formula & space group & case & method & remark & result \\
\hline
junction between Al$_{0.875}$Ga$_{0.125}$As$_{0.0625}$Sb$_{0.9375}$ and InAlSb (In content 37.5%) on GaSb(001) & - & - & ML-HSE06+SOC & this method failed a lab check & hole barrier from the first layer into the second -0.27 eV \\
Mg$_2$BN$_2$Br & Pbca & T/K = 300 & ML-r2SCAN meta-GGA & - & isotopically pure lattice thermal conductivity 2.34 W/(m K) \\
Ca$_2$CeMoS$_6$ & Pc & - & ML-HSE06 hybrid DFT & - & predicted band gap 0.89 eV \\
Bi$_2$GeO$_5$(110)/silver aluminate (10$\bar{1}$0) heterojunction & - & - & ML-r²SCAN+rVV10 with HSE06 band edges & - & valence offset (film less substrate) -0.31 eV \\
KIn(IO3)4 & P-1 & - & ML-HSE06 hybrid DFT & - & predicted band gap 4.69 eV \\
C16H26Li2N4O12 & P-1 & - & ML-r²SCAN+rVV10 & - & bulk modulus 20.1 GPa \\
indium monosulfide (100)/molybdenum diselenide (0001) heterojunction & - & - & ML-r²SCAN+rVV10 with HSE06 band edges & - & valence offset (film less substrate) -1.74 eV \\
Hf$_3$Ir$_5$ & Pbam & - & ML-r2SCAN meta-GGA & - & shear modulus 109 GPa \\
praseodymium metaphosphate (PrP$_3$O$_9$) & C222$_1$ & - & ML-r2SCAN meta-GGA & without LO-TO splitting & highest zone-center phonon 1310 cm⁻¹ \\
β-Ga$_2$O$_3$(100) covered by ZrRuSi & - & - & ML-r2SCAN meta-GGA & - & interface energy -1.54 J/m² \\
amorphous Sr$_{0.64}$Si$_{0.28}$Al$_{0.08}$O$_x$ & - & - & ML-r2SCAN meta-GGA & a learned potential made the glass & predicted gap with tail states 3.79 eV \\
CdZn$_2$BeTe$_4$ & P$\bar{4}$2m & - & ML-r²SCAN+rVV10 & - & formation energy -0.49 eV per atom \\
Mg4P6N12Se & I-43m & (100) surface, from the bulk band edges & ML-HSE06 hybrid DFT & - & ionization energy 6.91 eV \\
Rb$_2$Cd$_2$O$_3$(112) slab & C2/m & from the bulk band edges & ML-r2SCAN meta-GGA & - & ionization energy 3.72 eV \\
Mg$_3$RuO$_6$(10$\bar{1}$4) slab & R$\bar{3}$ & - & ML-r2SCAN meta-GGA & - & surface energy 1.01 J/m² \\
Be$_6$HfSe$_8$ & Fm$\bar{3}$m & - & ML-r2SCAN meta-GGA & - & electron effective mass 0.45 electron masses \\
junction between InGaAs (In content 12.5%) and GaAsP (P content 6.25%) on GaAs(001) & - & - & ML-HSE06+SOC & this method failed a lab check & hole barrier from the first layer into the second 0.08 eV \\
LiPaCl$_6$ & C2/m & - & ML-r²SCAN+rVV10 & - & hole mass 2.58 m_e \\
molybdenum(111)/single-layer WSSe (S side down) contact & - & - & ML-r²SCAN+rVV10 with HSE06 band edges & this method failed a lab check & electron barrier 0.65 eV \\
Ru$_2$Si(010) slab & Pnma & - & ML-r2SCAN meta-GGA & - & surface energy 2.40 J/m² \\
Cu2UO5 & C2/m & (10-1) surface, from the bulk band edges & ML-HSE06 hybrid DFT & - & ionization energy 7.42 eV \\
La$_4$Sb$_2$N$_2$Se & C2/m & - & ML-r²SCAN+rVV10 & - & predicted band gap 0.00 eV \\
Ti16Zn5FePd2 & I212121 & - & ML-r2SCAN meta-GGA & - & bulk modulus 127 GPa \\
Ir3Tl on amorphous HfO2 with 7 O/nm² between them & - & - & ML-r2SCAN meta-GGA & a learned potential made the glass & unrelaxed work of separation 2.11 J/m² \\